hexagonal Sm3FeAlS7 (samarium iron aluminum sulfide) (P6_3) was studied in ML-DFT (r2SCAN) (remark: without LO-TO splitting), where its highest phonon wavenumber at q = 0 (without LO–TO splitting) equals 477 cm-1.
Within ML-DFT (r2SCAN), orthorhombic BaLa2O4 (barium lanthanum oxide) (Cmcm) (remark: without LO-TO splitting) is found to have a highest phonon wavenumber at q = 0 (without LO–TO splitting) of 511 cm-1.
Within ML-DFT (r2SCAN), BaLaSi4N7 (P63mc) (remark: without LO-TO splitting) is found to have a highest phonon wavenumber at q = 0 (without LO–TO splitting) of 1054 cm-1.
Within ML-DFT (r2SCAN), Ca2ZnSi2 (C2/m) (remark: without LO-TO splitting) is found to have a highest phonon wavenumber at q = 0 (without LO–TO splitting) of 364 cm-1.
monoclinic NaTlBaO3 (sodium thallium barium oxide) (C2/c) was studied in ML-DFT (r2SCAN) (remark: without LO-TO splitting), where its highest phonon wavenumber at q = 0 (without LO–TO splitting) equals 520 cm-1.
Within ML-r2SCAN+rVV10, monoclinic Sr3Cu2Sb4 (strontium copper antimonide) (C2/m) (remark: without LO-TO splitting) is found to have a highest phonon wavenumber at q = 0 (without LO–TO splitting) of 190 cm-1.
Within ML-DFT (r2SCAN), trigonal Lu2GeO5 (P312) (remark: without LO-TO splitting) is found to have a highest phonon wavenumber at q = 0 (without LO–TO splitting) of 801 cm-1.
Within ML-r2SCANh, orthorhombic K2HgTe2 (potassium mercury telluride) (Ibam) (remark: without LO-TO splitting) is found to have a highest phonon wavenumber at q = 0 (without LO–TO splitting) of 155 cm-1.
orthorhombic ZnPdP2O7 (Imma) was studied in ML-DFT (r2SCAN) (remark: without LO-TO splitting), where its highest phonon wavenumber at q = 0 (without LO–TO splitting) equals 1207 cm-1.
orthorhombic Mg3Nb2O8 (magnesium niobium oxide) (Cmce) was studied in ML-DFT (r2SCAN) (remark: without LO-TO splitting), where its highest phonon wavenumber at q = 0 (without LO–TO splitting) equals 886 cm-1.
Within ML-DFT (r2SCAN), rhombohedral V3AsP6O24 (R3) (remark: without LO-TO splitting) is found to have a highest phonon wavenumber at q = 0 (without LO–TO splitting) of 1241 cm-1.
orthorhombic Ba-Ga compound BaGa2 (Imma) was studied in ML-DFT (r2SCAN) (remark: without LO-TO splitting), where its highest phonon wavenumber at q = 0 (without LO–TO splitting) equals 174 cm-1.